Estimated by a model fitted to DFT

SiC (space group P63mc), Cu migration by the interstitial mechanism, 4H, charge +2 / surrogate r2SCAN / migration enthalpy: 1.72 eV